Surrogate-model predictions

1. Y₄C₅(100) on a Ta(110) substrate: surrogate r2SCAN+rVV10 work of separation 2.37 J/m²
2. Fm-3m Pd(110) on Im-3m Nb(111): surrogate r2SCAN+rVV10 work of separation 5.44 J/m²
3. Zr₃O(0001) on a CuAlSe₂(103) substrate: surrogate r2SCAN+rVV10 (remark: this method failed a lab check: work of separation) work of separation 2.66 J/m²
4. Fd-3m LaRh2(111) on Cmcm ZrGe2(010): surrogate r2SCAN+rVV10 work of separation 3.08 J/m²
5. PrPt₂(110) on an AlInP₂(112) [zincblende (110)] substrate: surrogate r2SCAN+rVV10 (remark: this method failed a lab check: work of separation) work of separation 2.16 J/m²
6. ZrGe₂(021) on a SrNbO₃(100) substrate: surrogate r2SCAN+rVV10 work of separation 1.97 J/m²
7. TiO(001) on a monoclinic MoO₂(100) substrate: surrogate r2SCAN+rVV10 work of separation 2.7 J/m²
8. WSi₂(110) on a Ho₂O₂Se(0001) substrate: surrogate r2SCAN+rVV10 (remark: this method failed a lab check: work of separation) work of separation 1.37 J/m²
9. Sr(0001) on a NdPt₂(100) substrate: surrogate r2SCAN+rVV10 work of separation 2.2 J/m²
10. P-3m1 CaMg2Sb2(0001) on R-3m KHoS2(0001): surrogate r2SCAN+rVV10 work of separation 0.55 J/m²
11. InSe(0001) (P6₃/mmc) on a CaBr₂(010) substrate: surrogate r2SCAN+rVV10 work of separation 0.13 J/m²
12. Ag₂F(011̄1) on a Mo₂N(001) substrate: surrogate r2SCAN+rVV10 work of separation 2.37 J/m²